Predictions of a model fitted to DFT (not simulated directly).

ML-r²SCAN with hybrid band edges predicts that amorphous Sc0.7In0.3O1.5 on a GaN substrate (remark: a learned potential made the glass; this method failed a lab check) has an Ec(Sc0.7In0.3O1.5) - Ec(GaN) of 0.4 eV.
ML-r²SCAN gives a rhombohedral Zn2OsAg3(01-15) slab in No. 166 a work function Φ of 4.4 eV.
ML-r²SCAN gives melt-quenched amorphous 65.8SiO2-16.8P2O5-13.4K2O-4Al2O3 (mol%) (remark: a learned potential made the glass) an εs of 5.0.
ML-r²SCAN+rVV10 gives Y7ScTe12 in P1 a directionally averaged lattice thermal conductivity κl at 300 K for a monoisotopic composition (Peierls–Boltzmann equation, r2SCAN) of 1.8 W/m·K.
ML-r²SCAN+rVV10 with HSE06 band edges gives an arsenic-on-iron antisite (As_Fe) in tetragonal AgFe3As2Te2 in No. 115 (under the most favorable growth conditions for the defect) (remark: further charges may be stable) a defect formation energy with EF halfway between the VBM and CBM of 1.4 eV.
ML-r²SCAN predicts that KCa4(TlO3)3 in P1 has a CBM effective mass of 0.4 m0.
ML-r²SCAN gives melt-quenched amorphous 22In2O3-41.5SiO2-23.2ZnO-13.4SnO2 (mol%) (remark: a learned potential made the glass) an εs of 11.
ML-r²SCAN predicts that amorphous Al87Si13 oxynitride with 29% N (remark: a learned potential made the glass) has an εs of 9.